These calculated values have been blurred a little, so none is exact.

Entry for C2/c Ta₆S(100) on top of Pca2₁ ZrO₂(110) (remark: this method failed a lab check: work of separation): approximate r²SCAN+rVV10 interfacial work of separation = 2.21 J m-2.
The interfacial work of separation that approximate r²SCAN+rVV10 assigns to Pm3̄m K₃AuO(110) on top of R3m GeTe(112̄0) is 1.25 J m-2.
Evaluating the interfacial work of separation for P6/mmm YSi2(11-20) on P-3m1 CaZn2As2(0001) (remark: this method failed a lab check: work of separation) with approximate r²SCAN+rVV10 gives 0.8 J m-2.
This section concerns Bi(0001) on an YB₆(111) substrate, whose interfacial work of separation in approximate r²SCAN+rVV10 is 0.4 J m-2.
Going by approximate r²SCAN+rVV10, the interfacial work of separation for Pt(001) on VN(001) (rock salt structure) should be 2.9 J m-2.
Using approximate r²SCAN+rVV10, we find that the interfacial work of separation for Ni(111) on a KBr(001) substrate (remark: this method failed a lab check: a work of adhesion's change between two substrates) is 1.05 J m-2.
As for Fm3̄m NiSi₂(110) on top of Pm3̄m Ca₃BiN(110) (remark: this method failed a lab check: work of separation), the interfacial work of separation with approximate r²SCAN+rVV10 comes out at about 1.10 J m-2.
Turning to C2/m MgMoO₄(110) on top of P4̄m2 Si₃Ge(210) [diamond structure (310)], the approximate r²SCAN+rVV10 interfacial work of separation amounts to 1.1 J m-2.
Note on Fd-3m YRh2(111) on I4/mmm Pt2Si(101): interfacial work of separation with approximate r²SCAN+rVV10 is about 3.11 J m-2.
For reference, the approximate r²SCAN+rVV10 interfacial work of separation for R-3m SrCN2(01-12) on C2/c Ba2ZnO3(001) is 0.7 J m-2.
In this work, the interfacial work of separation for Pt(001) on a Sn-terminated CaSnO₃(010) substrate (remark: this method failed a lab check: a work of adhesion's change between two substrates) at the approximate r²SCAN+rVV10 level is 1.7 J m-2.
If approximate r²SCAN+rVV10 is used for Pm3̄m PdCu₃(110) on top of Pnma Ca₂SiO₄(010) (remark: this method failed a lab check: work of separation), the resulting interfacial work of separation is 1.31 J m-2.
For Im3̄m Ta(110) on top of P4₂/nmc Nb₄O₅(100), the interfacial work of separation at the approximate r²SCAN+rVV10 level of theory is 3.90 J m-2.
